crystal; method; remark; density [g/cm³]
a-Na0.61B0.39O0.356N0.356; ML-r²SCAN+rVV10; a learned potential made the glass; 2.52
a-Al0.47La0.39Lu0.14O0.543N0.638; ML-r²SCAN+rVV10; a learned potential made the glass; 5.58
amorphous Fe66P23Nb11; ML-DFT-r2SCAN; a learned potential made the glass; 7.21
amorphous Sb56Sn17Al15Ga12 oxide; ML-r²SCAN+rVV10; a learned potential made the glass; 5.69